Surrogate-model predictions

C2/m CoGe(100) on Cmcm CaAg(010); ML-predicted r²SCAN+rVV10; work of separation: 2.23 J/m²
Fm-3m ThSe(100) on I-4 Cu2ZnSnSe4(100); ML-predicted r²SCAN+rVV10 (remark: this method failed a lab check: work of separation); work of separation: 1.29 J/m²
Al3Sc(111) on NiSi(210) (MnP structure); ML-predicted r²SCAN+rVV10 (remark: this method has passed no lab check, and failed one on pairs that react); work of separation: 2.65 J/m²
Mn2Au(001)/TmIn3(100) interface; ML-predicted r²SCAN+rVV10; work of separation: 2.74 J/m²
P4/mmm TaRu(101) on Fd-3m YIr2(111); ML-predicted r²SCAN+rVV10; work of separation: 4.27 J/m²
P63/mmc V2GaC(0001) on P6/mmm CoSn(0001); ML-predicted r²SCAN+rVV10; work of separation: 4.99 J/m²
CuS(0001)/Sr3Ti2O7(001) interface; ML-predicted r²SCAN+rVV10 (remark: this method failed a lab check: work of separation); work of separation: 0.8 J/m²
Hf2S(0001)/AgAlSe2(101) interface; ML-predicted r²SCAN+rVV10 (remark: this method failed a lab check: work of separation); work of separation: 2.55 J/m²
Na2Se(110)/Cu2HgSiTe4(110) interface; ML-predicted r²SCAN+rVV10; work of separation: 0.67 J/m²
Tb(0001)/SrPd5(0001) interface; ML-predicted r²SCAN+rVV10; work of separation: 4.51 J/m²
SrZn2As2(0001)/Bi2Te2Se(0001) interface; ML-predicted r²SCAN+rVV10; work of separation: 0.49 J/m²
LaTe(100)/CuAu3(100) interface; ML-predicted r²SCAN+rVV10; work of separation: 1.82 J/m²
TiO(20-1)/CoGa3(001) interface; ML-predicted r²SCAN+rVV10; work of separation: 2.35 J/m²
YIr2(111)/Ag(111) interface; ML-predicted r²SCAN+rVV10; work of separation: 2.53 J/m²
TmAu(110)/Te(10-10) interface; ML-predicted r²SCAN+rVV10 (remark: this method failed a lab check: work of separation); work of separation: 1.83 J/m²
SrSn(111)/Si(110) interface; ML-predicted r²SCAN+rVV10 (remark: this method failed a lab check: work of separation); work of separation: 1.6 J/m²
ThCl4(101)/MgMoO4(110) interface; ML-predicted r²SCAN+rVV10; work of separation: 0.38 J/m²
I4/mmm La2O2Te(101) on R-3c CaCO3(10-14); ML-predicted r²SCAN+rVV10; work of separation: 0.73 J/m²
P42/nmc ZrO2(001) on I4mm BaSrTi2O6(110) [perovskite (100)]; ML-predicted r²SCAN+rVV10; work of separation: 1.46 J/m²
I4/mmm Pa(101) on Fdd2 Sr3As4(110); ML-predicted r²SCAN+rVV10 (remark: this method failed a lab check: work of separation); work of separation: 2.67 J/m²
RbO(011)/GaF3(0001) interface; ML-predicted r²SCAN+rVV10; work of separation: 0.84 J/m²
R-3m Sb(0001) on Pmmn TaNi3(001); ML-predicted r²SCAN+rVV10; work of separation: 2.32 J/m²
ThNiSn(110)/tetragonal BaTiO3(110) interface; ML-predicted r²SCAN+rVV10; work of separation: 1.66 J/m²
P63/mmc NbSe2(0001) on R-3m Ge4As2Te7(0001); ML-predicted r²SCAN+rVV10 (remark: this method failed a lab check: work of separation); work of separation: 0.35 J/m²